Estimates for ideal, clean interfaces

Im-3m Ta(100) on P4/mbm YB4(001) was studied in surrogate r²SCAN+rVV10, where its work of separation equals 6.33 J/m². hexagonal NbN(10-10)/HgIn(11-20) was studied in surrogate r²SCAN+rVV10, where its work of separation equals 0.95 J/m². Within surrogate r²SCAN+rVV10, P63/mmc Mg(0001) on Pmc21 AlGaN2(100) [wurtzite (11-20)] (remark: this method failed a lab check: work of separation) is found to have a work of separation of 1.55 J/m². Within surrogate r²SCAN+rVV10, Ir3Si(101)/Ir(111) is found to have a work of separation of 5.21 J/m². Within surrogate r²SCAN+rVV10, P4/mmm CoPt(001) on C2/m CuAl(001) is found to have a work of separation of 3.87 J/m². Within surrogate r²SCAN+rVV10, ZnAl2Se4(100)/ZnSnP2(100) is found to have a work of separation of 0.89 J/m². Ho(10-11)/Cu15Si4(110) was studied in surrogate r²SCAN+rVV10, where its work of separation equals 3.3 J/m². Zr(10-11)/CeO2(111) was studied in surrogate r²SCAN+rVV10 (remark: this method failed a lab check: work of separation), where its work of separation equals 3.24 J/m². Within surrogate r²SCAN+rVV10, Pmn21 Cu2HgSiSe4(010) on P63mc CdS(10-10) is found to have a work of separation of 0.79 J/m². Within surrogate r²SCAN+rVV10, Ti3B4(001)/CdCN2(01-12) (remark: this method failed a lab check: work of separation) is found to have a work of separation of 2.11 J/m². Within surrogate r²SCAN+rVV10, Zr2InN(0001)/Ba3SnO(100) is found to have a work of separation of 1.74 J/m². I4/m Ba2CaWO6(001) on Pnma SrHfO3(101) was studied in surrogate r²SCAN+rVV10, where its work of separation equals 2.72 J/m². Within surrogate r²SCAN+rVV10, ScF3(110)/Sb2S3(100) is found to have a work of separation of 0.45 J/m². Within surrogate r²SCAN+rVV10, V3B2(201)/Mo2B(001) is found to have a work of separation of 5.62 J/m². Co(0001) on B-ended AlB2(0001) (aluminium diboride structure) was studied in surrogate r²SCAN+rVV10 (remark: this method has passed no lab check, and failed one on pairs that react), where its work of separation equals 4.15 J/m². Ni2Ge(101)/ThCl4(101) was studied in surrogate r²SCAN+rVV10 (remark: this method failed a lab check: work of separation), where its work of separation equals 0.37 J/m².